Please note that all values here are machine-learned estimates of the indicated method's results, not actual calculations or measurements. Some random noise has been added.

Going by ML-estimated r²SCAN+rVV10, the relaxed film-substrate work of separation for In (101)/YF3 (111) with oxygen at a dose of 1.2e15 cm^-2 between film and substrate (remark: this method failed a lab check: a work of adhesion's change between two substrates) should be 1.3 J m⁻².
Result for the lithium–zirconium complex (Li_{Ge}–Zr_{Ge}) in α-quartz GeO2, ML-estimated HSE level, pairing energy (energy released on pairing) for neutral pair from neutral constituents: 2.56 eV.
For the binding energy (positive if they attract) (between neutral defects) for Be on Ge's site next to Cd on Ge's site in rutile GeO2 (P42/mnm), the ML-estimated HSE value is 0.7 eV.
Entry for the Al-Pd pair (Al_Si–Pd_i) in zinc-blende Si0.5Ge0.5 (F-43m, ordered alloy structure): ML-estimated HSE binding energy of the complex for neutral pair from neutral constituents (> 0 is attractive) = about 1.37 eV.
Question: For Nb on Ga's site next to interstitial Cu in CuAu-I ordered InGaAs2 (P-4m2, an ordered alloy), what is the binding energy (positive if they attract) (between neutral defects) in ML-estimated HSE? Answer: 0.7 eV.
In the ML-estimated r²SCAN description of one beryllium atom in place of a host Si atom at the boundary between Si (111) and a film of W (remark: an idealized interface), the segregation energy (negative when the best interface site is more stable than a site inside the semiconductor) is about -1.36 eV.
Modelling an extra tantalum atom between lattice sites at the interface of Ga on Si (111) (remark: an idealized interface) with ML-estimated r²SCAN, one finds that the segregation energy per dopant atom is -3.1 eV.
This section concerns Ag (001) bonded to W-terminated WC (0001) with 9.1 atoms of boron per square nanometre in between (remark: not checked against measurements), whose film-substrate work of separation (including relaxation, with the impurity remaining on the surface where it is more stable) in ML-estimated r²SCAN is 2.1 J m⁻².
In this work, the binding energy (neutral pair from neutral constituents, > 0 is attractive) for chlorine in an interstitial position paired with an indium-on-boron substitution in cubic boron arsenide (F-43m) at the ML-estimated HSE level is about 0.9 eV.
With exchange and correlation described by ML-estimated r²SCAN, the segregation energy (final minus initial energy as the dopant leaves the semiconductor interior for the best interface site) for Os on Si (110) with the nitrogen interstitial at the interface (remark: an idealized interface) is -2.00 eV.
The ML-estimated r²SCAN+rVV10 value of the separation energy per unit area (after relaxation, impurity kept on the side that minimizes the energy) for La (111) in contact with Hf-terminated HfB2 (0001) across an interface containing sulfur impurities at 1.0e15 cm⁻² (remark: this method has passed no lab check, and failed one on pairs that react) is about 2.06 J m⁻².
For reference, the ML-estimated HSE pairing energy (neutral pair from neutral constituents, energy released on pairing) for Cr on Si's site next to interstitial Cl in 3C-SiC (F-43m) is 2.0 eV.
When a complex of a Nb dopant on a Si site and an Y dopant on a Si site in zinc-blende SiGe (atomically ordered alloy) is treated with ML-estimated HSE, the binding energy (neutral defects, positive = bound) is 1.4 eV.
Evaluating the pairing energy (energy released on pairing) for neutral pair from neutral constituents for Cr on Ge's site next to Re on Si's site in zinc-blende SiGe (F-43m, an ordered alloy) with ML-estimated HSE gives 1.9 eV.
Using ML-estimated HSE, we find that the stepwise interstitial binding energy for an interstitial iron atom attached to a vacancy decorated with three Se on adjacent substitutional sites in diamond-cubic Ge (remark: all defects neutral) is about 2.2 eV.
